{"formula": "BaAg7Al5 intermetallic", "sg": "Imm2", "xc": "ML-DFT-r2SCAN", "interband imaginary permittivity ε″ at 5 eV": 4.25}
{"formula": "gallium aluminum arsenide GaAlAs2", "sg": "P-4m2", "case": "(112) surface plane, from the bulk band edges", "xc": "ML-DFT-HSE06", "electron affinity [eV]": 3.68}
{"formula": "La2C2Br", "sg": "C2/c", "xc": "ML-r2SCAN+rVV10", "ρ [g/cc]": 5.73}
{"formula": "lead tin titanium oxide Pb2SnTiO6", "sg": "I4mm", "xc": "ML-r2SCAN shifted to the HSE06 gap+SOC", "linear absorption coefficient (direct transitions, 589 nm) [per μm]": 0.0}
{"formula": "AgAsSe3", "sg": "P1", "xc": "ML-r2SCAN+rVV10", "B [GPa]": 18}
{"formula": "P63/mmc Mg(0001) on R-3m Al4C3(0001)", "xc": "ML-r2SCAN+rVV10 with HSE06 band edges", "remark": "this method failed a lab check", "EF − Ev at the interface [eV]": 1.43}
{"formula": "Cmcm CrB(010) on R-3c NdAlO3(10-11)", "xc": "ML-r2SCAN+rVV10 with HSE06 band edges", "remark": "this method failed a lab check; 4f levels left out", "EF − Ev at the interface [eV]": 3.85}
{"formula": "hafnium trisulfide(101) surface", "sg": "P21/m", "case": "from the bulk band edges", "xc": "ML-r2SCAN+rVV10", "electron affinity [eV]": 4.56}
{"formula": "Sr2Al3Ir3Au2 intermetallic", "sg": "Cmmm", "xc": "ML-DFT-r2SCAN", "T_vis of a 10 nm film [%]": 29.0}
{"formula": "Y4PtTe2S", "sg": "P2/m", "xc": "ML-r2SCAN+rVV10", "average acoustic velocity [km/s]": 2.66}
{"formula": "Pd3SbSe", "sg": "Immm", "xc": "ML-DFT-r2SCAN", "interband imaginary permittivity ε″ at 0.5 eV": 71}
{"formula": "InPt5 intermetallic", "sg": "Cmmm", "xc": "ML-DFT-r2SCAN", "Fermi-surface rms average of vF [×10⁵ m/s]": 3.74}
{"formula": "Cd2TeSe", "sg": "I-42d", "xc": "ML-r2SCAN+rVV10", "Debye temperature ΘD based on the mean phonon frequency ⟨ω⟩ [K]": 214}
{"formula": "TiV2Co6 intermetallic", "sg": "P-1", "xc": "ML-DFT-r2SCAN", "maximum local magnetic moment [Bohr magnetons]": 1.70}
{"formula": "La4HfGa7NiRh5", "sg": "R-3m", "xc": "ML-DFT-r2SCAN", "atomisation energy per atom [eV per atom]": 4.89}
{"formula": "Mg3HgS4", "sg": "P-43m", "xc": "ML-DD-r2SCANH with spin-orbit coupling", "difference between the lowest direct and fundamental band gaps (E_dir − Eg) in DD-r2SCANH [eV]": 0.000}